Predictions of a model fitted to DFT for real and hypothetical materials:

Calculations on H at an interstitial site in hafnium titanate (HfTiO4) (No. 18) with an ML model of the study of a defect (r²SCAN, against HSE06's band edges) (remark: further charges may be stable) yield a defect's formation energy in mid-gap, under the growth that favours it of -0.19 eV.
With an ML model of the study of a defect (r²SCAN, against HSE06's band edges), we obtain for H at an interstitial site in PmAlO3 (No. 194) (remark: further charges may be stable) a defect's formation energy in mid-gap, under the growth that favours it of 1.31 eV.